Machine-learning estimates, not calculations

Compound; Theory; Remark; Work of separation [J/m²]
Pt2B(0001) on SrCaSn(001); ML-estimated r2SCAN+rVV10; this method failed a lab check: work of separation; 2.47
Fm-3m VN(100) on R-3m Bi(01-12); ML-estimated r2SCAN+rVV10; -; 0.8
ThN(100) on In2O3(100); ML-estimated r2SCAN+rVV10; this method failed a lab check: work of separation; 3.13
TiW(111) [bcc (111)] on Fe3Si(111); ML-estimated r2SCAN+rVV10; -; 4.67
Co2Si(001) on monoclinic MoO2(100); ML-estimated r2SCAN+rVV10; -; 1.95
P63/mmc Hf(10-11) on P4/mmm MnPd(110); ML-estimated r2SCAN+rVV10; -; 3.85
Pm-3m RuAl(110) on Pm-3m Ti3InN(111); ML-estimated r2SCAN+rVV10; -; 4.45
WSi2(001) on PbSe(110); ML-estimated r2SCAN+rVV10; this method failed a lab check: work of separation; 1.3
Pm-3m Ti3InN(100) on P-3m1 TiSe2(0001); ML-estimated r2SCAN+rVV10; -; 1.74
Sr3Ti2O7(001) on LaOF(001); ML-estimated r2SCAN+rVV10; -; 1.37
CoAl(110)/β-silicon nitride-structured Si3N4(0001); ML-estimated r2SCAN+rVV10; this method failed its lab check; 2.27
PdAs2(100) on TaRu(101); ML-estimated r2SCAN+rVV10; -; 3.14
NaF(100) on Xe(111); ML-estimated r2SCAN+rVV10; -; 0.15
C2/m Nb6C5(021) on P63/mmc Ru(0001); ML-estimated r2SCAN+rVV10; -; 3.94
P63/mmc ScAl3C3(0001) on I41/amd HfSiO4(100); ML-estimated r2SCAN+rVV10; -; 1.86
TiN(100) on ZrSi2(021); ML-estimated r2SCAN+rVV10; -; 1.53
Ir(001) on Nb2O5(111) (B-type pentoxide structure); ML-estimated r2SCAN+rVV10; this method failed a lab check: a work of adhesion's change between two substrates; 1.47
Sn(110) on ZnSe(100); ML-estimated r2SCAN+rVV10; this method failed a lab check: work of separation; 0.83
Sr2Ru3O10(10-1) on TaAs(001); ML-estimated r2SCAN+rVV10; -; 5.46
tetragonal YSi2(103) on VP(10-10); ML-estimated r2SCAN+rVV10; -; 1.74
SiC(110) [F-43m] on Sr4P2O(001); ML-estimated r2SCAN+rVV10; -; 1.14
I4/m Nb5Se4(100) on Pnma HfSi(210); ML-estimated r2SCAN+rVV10; -; 0.92
TiGe2(111) on RbBr(100); ML-estimated r2SCAN+rVV10; this method failed a lab check: work of separation; 0.26
MgPd(111) on SrTl(110); ML-estimated r2SCAN+rVV10; -; 2.06
ErMg(100) on YSe(100); ML-estimated r2SCAN+rVV10; -; 1.46
YGe3(001) on YGa2(11-20); ML-estimated r2SCAN+rVV10; -; 2.04
CoAl(110) on CoPt(101); ML-estimated r2SCAN+rVV10; -; 4.49
Cr(100) on HoHg(100); ML-estimated r2SCAN+rVV10; -; 2.59
Fe(100) on SrSe(100); ML-estimated r2SCAN+rVV10; this method failed a lab check: work of separation; 0.84
rhombohedral Ga2O3(01-12) on K2S(110); ML-estimated r2SCAN+rVV10; -; 0.83
C2/c LuNbO4(010) on P-3m1 MgI2(0001); ML-estimated r2SCAN+rVV10; -; 0.25
F-43m ZnS(110) on R3m GeTe(11-20); ML-estimated r2SCAN+rVV10; -; 0.28